Surrogate-model predictions

{"formula": "tetragonal strontium titanium trioxide", "case": "Y incorporated on the Sr sublattice paired with W incorporated on the Sr sublattice", "xc": "surrogate HSE06", "complex binding energy (positive = bound) for W_Sr[0] + Y_Sr[1+] ⇌ (W_Sr–Y_Sr)[1+] [eV]": 0.01}
{"formula": "θ-aluminum(III) oxide", "sg": "C2/m", "case": "interstitial Hf diffusion, neutral", "xc": "estimated HSE06", "migration barrier [eV]": 1.22}
{"formula": "magnesium monoxide (MgO)", "case": "interstitial Na atom paired with an interstitial C atom", "xc": "surrogate HSE06", "complex binding energy (positive = bound) for C_i[1-] + Na_i[1+] ⇌ (C_i–Na_i)[0] [eV]": 0.8}
{"formula": "cubic ceric oxide", "case": "interstitial Na atom paired with Cl incorporated on the O sublattice", "xc": "ML-estimated HSE06", "remark": "shallow levels aren't counted", "(4+/2+) defect level above the top of the valence band [eV]": 0.49}
{"formula": "BN", "sg": "F-43m", "case": "C on B's site next to Hf on B's site", "xc": "ML-estimated HSE06", "complex binding energy (positive = bound) for C_B[1-] + Hf_B[1-] ⇌ (C_B–Hf_B)[2-] [eV]": 2.05}
{"formula": "red copper oxide (Cu2O)", "sg": "Pn-3m", "case": "Ti incorporated on the Cu sublattice paired with Hf incorporated on the Cu sublattice", "xc": "estimated HSE06", "remark": "shallow levels aren't counted", "(2+/1+) defect level above the top of the valence band [eV]": 1.1}
{"formula": "HfSiO4", "sg": "I41/amd", "case": "B on Hf's site next to interstitial Na", "xc": "estimated HSE06", "complex binding energy (positive = bound) for B_Hf[3-] + Na_i[1-] ⇌ (B_Hf–Na_i)[4-] [eV]": 1.53}
{"formula": "gallium mononitride (GaN)", "case": "Si incorporated on the Ga sublattice paired with Nb incorporated on the Ga sublattice", "xc": "surrogate HSE06", "remark": "shallow levels aren't counted", "(2+/1+) defect level above the top of the valence band [eV]": 2.21}
{"formula": "4H-carborundum", "case": "interstitial Na atom paired with B incorporated on the Si sublattice", "xc": "ML-HSE06", "complex binding energy (positive = bound) for B_Si[1-] + Na_i[1+] ⇌ (B_Si–Na_i)[0] [eV]": 0.93}
{"formula": "α-quartz silicon(IV) oxide", "sg": "P3_221", "case": "Y incorporated on the Si sublattice paired with Sn incorporated on the Si sublattice", "xc": "ML-HSE06", "complex binding energy (positive = bound) for neutral defects [eV]": 0.27}
{"formula": "MoS2", "sg": "P63/mmc", "case": "Sb migration by the interstitial mechanism, bulk 2H, charge +1", "xc": "estimated HSE06", "migration barrier [eV]": 0.87}
{"formula": "monoclinic hafnium(IV) oxide", "sg": "P2_1/c", "case": "Y incorporated on the Hf sublattice paired with S incorporated on the O sublattice", "xc": "surrogate HSE06", "remark": "shallow levels aren't counted", "(3+/1+) defect level above the top of the valence band [eV]": 1.7}
{"formula": "cubic diamond (carbon)", "case": "substitutional P atom paired with a substitutional I atom", "xc": "surrogate HSE06", "remark": "shallow levels aren't counted", "(1+/0) defect level below the bottom of the conduction band [eV]": 2.52}
{"formula": "zinc telluride (ZnTe)", "case": "interstitial Ti diffusion, +4 charge state", "xc": "ML-predicted r2SCAN", "migration barrier [eV]": 1.52}
{"formula": "beta-trisilicon tetranitride", "case": "Si vacancy paired with a N vacancy", "xc": "ML-estimated HSE06", "remark": "shallow levels aren't counted", "(0/1-) defect level above the top of the valence band [eV]": 1.26}
{"formula": "HfZrO4", "sg": "Pc", "case": "P on Hf's site next to Ta on Hf's site, an ordered alloy", "xc": "estimated HSE06", "complex binding energy (positive = bound) for P_Hf[3-] + Ta_Hf[1-] ⇌ (P_Hf–Ta_Hf)[4-] [eV]": 0.12}
{"formula": "zinc-blende SiGe", "sg": "F-43m", "case": "interstitial Cr next to interstitial Fe, an ordered alloy", "xc": "ML-HSE06", "complex binding energy (positive = bound) for Cr_i[1+] + Fe_i[1+] ⇌ (Cr_i–Fe_i)[2+] [eV]": 0.26}
{"formula": "β-Ga2O3", "sg": "C2/m", "case": "La on Ga's site next to Ta on Ga's site", "xc": "estimated HSE06", "remark": "shallow levels aren't counted", "(2+/1+) defect level below the bottom of the conduction band [eV]": 0.8}
{"formula": "La2O3", "sg": "P-3m1", "case": "Te migration by the vacancy mechanism, hexagonal, on O's site, paired with a vacancy of O, charge 0", "xc": "ML-estimated r2SCAN", "migration barrier [eV]": 3.12}
{"formula": "zinc monoxide (ZnO)", "case": "interstitial Li atom paired with an O vacancy", "xc": "surrogate HSE06", "remark": "shallow levels aren't counted", "(3+/1+) defect level above the top of the valence band [eV]": 1.14}
{"formula": "aluminium nitride (AlN)", "case": "interstitial H atom paired with Sr incorporated on the Al sublattice", "xc": "ML-HSE06", "remark": "shallow levels aren't counted", "(0/2-) defect level above the top of the valence band [eV]": 4.19}
{"formula": "rutile SnO2", "sg": "P42/mnm", "case": "As on O's site next to a vacancy of O", "xc": "estimated HSE06", "remark": "shallow levels aren't counted", "(2+/1+) defect level above the top of the valence band [eV]": 1.31}
{"formula": "anatase (titanium(IV) oxide)", "case": "Mg incorporated on the Ti sublattice paired with Ba incorporated on the Ti sublattice", "xc": "ML-predicted HSE06", "remark": "shallow levels aren't counted", "(0/2-) defect level above the top of the valence band [eV]": 1.36}
{"formula": "monoclinic ZrO2", "sg": "P21/c", "case": "Ba on Zr's site next to Ga on Zr's site", "xc": "estimated HSE06", "complex binding energy (positive = bound) for Fermi level at the host's own trapped hole's level [eV]": 0.64}
{"formula": "Si", "sg": "Fd-3m", "case": "Ga migration by the vacancy mechanism, diamond-cubic, on Si's site, paired with a vacancy of Si, charge -2", "xc": "ML-HSE06", "migration barrier [eV]": 1.33}
{"formula": "rutile germanium(IV) oxide", "sg": "P4_2/mnm", "case": "interstitial vanadium atom paired with a Ge vacancy", "xc": "ML-estimated HSE06", "remark": "shallow levels aren't counted", "(2+/1+) defect level above the top of the valence band [eV]": 0.57}
{"formula": "orthorhombic disilicon dinitride oxide", "sg": "Cmc2_1", "case": "interstitial W diffusion, neutral", "xc": "surrogate HSE06", "migration barrier [eV]": 1.05}
{"formula": "orthorhombic nickel monosilicide", "sg": "Pnma", "case": "migration of the K_Si–V_Si pair", "xc": "ML-estimated r2SCAN", "migration barrier [eV]": 2.14}
{"formula": "zincblende zinc monosulfide", "sg": "F-43m", "case": "migration of the Cu_Zn–V_Zn pair, -1 charge state", "xc": "estimated r2SCAN", "migration barrier [eV]": 1.41}
{"formula": "bixbyite diindium trioxide", "sg": "Ia-3", "case": "S incorporated on the O sublattice paired with La incorporated on the In sublattice", "xc": "ML-estimated HSE06", "remark": "shallow levels aren't counted", "(2+/0) defect level above the top of the valence band [eV]": 1.68}
{"formula": "tungstenite (tungsten(IV) sulfide)", "sg": "P6_3/mmc", "case": "N incorporated on the S sublattice paired with Cd incorporated on the W sublattice", "xc": "ML-HSE06", "complex binding energy (positive = bound) for Cd_W[0] + N_S[0] ⇌ (Cd_W–N_S)[0] [eV]": 0.42}
{"formula": "α-tin(II) oxide", "case": "Sb incorporated on the Sn sublattice paired with La incorporated on the Sn sublattice", "xc": "ML-HSE06", "complex binding energy (positive = bound) for neutral defects [eV]": 0.77}